Surrogate-model predictions

When PtGeSe (010)/Li₃NbO₄ (100) is calculated with ML-estimated r²SCAN+rVV10, the work of separation is 0.4 J/m².

When I4/m Nb5Se4(110) on Pnnm CaBr2(100) is calculated with ML-estimated r²SCAN+rVV10 (remark: this method failed a lab check: work of separation), the work of separation is 0.55 J/m².

When Ge (100)/SrGa₄O₇ (110) is calculated with ML-estimated r²SCAN+rVV10, the work of separation is 1.63 J/m².

When SrNiF₆ (11-20)/MgO (100) is calculated with ML-estimated r²SCAN+rVV10, the work of separation is 1.03 J/m².

When ζ-Fe2N-structured V₂C (111) covered by Ba (110) is calculated with ML-estimated r²SCAN+rVV10 (remark: this method has passed no lab check, and failed one on pairs that react), the work of separation is 1.85 J/m².

When Be(0001) on LiNbO3(11−20) (lithium niobate structure) is calculated with ML-estimated r²SCAN+rVV10 (remark: this method failed a lab check: a work of adhesion's change between two substrates), the work of separation is 1.36 J/m².

We ran ML-estimated r²SCAN+rVV10 on TaNi₂ (001)/Pt₂Si (101) and found that its work of separation is 3.55 J/m².

We ran ML-estimated r²SCAN+rVV10 on NbGa₃ (112)/CuAlS₂ (110) (remark: this method failed a lab check: work of separation) and found that its work of separation is 1.2 J/m².

We ran ML-estimated r²SCAN+rVV10 on P63/mmc NiSb(10-11) on Im-3m Ta(110) and found that its work of separation is 3.53 J/m².

When VRh₃ (100)/TaRu (101) is calculated with ML-estimated r²SCAN+rVV10, the work of separation is 5.14 J/m².

When IrO₂ (100)/TiB₂ (10-12) is calculated with ML-estimated r²SCAN+rVV10, the work of separation is 4.31 J/m².

When ZnRh₂O₄ (100)/FeAs₂ (101) is calculated with ML-estimated r²SCAN+rVV10, the work of separation is 2.41 J/m².